Estimates, from a fitted model

<!-- Fe4Sc3Dy3O15 ML-estimated thermal conductivity: 1.77 W/(m K) -->
<!-- RbLaAg4S4 ML-estimated thermal conductivity: 0.315 W/(m K) -->
<!-- PrSbSe2O ML-estimated thermal conductivity: 0.91 W/(m K) -->
<!-- Ti5.024Al0.472Ga0.15Si2.354 (P6_3/mcm, #193) ML-estimated thermal conductivity: 17.4 W/(m K) -->
<!-- Ba0.9Sn0.1S ML-estimated thermal conductivity: 2.87 W/(m K) -->
<!-- SiS2O6 (P2_1/c, #14) ML-estimated thermal conductivity: 8.0 W/(m K) -->
<!-- Ti1.007Se0.3S1.7 (P-3m1, #164) ML-estimated thermal conductivity: 2.17 W/(m K) -->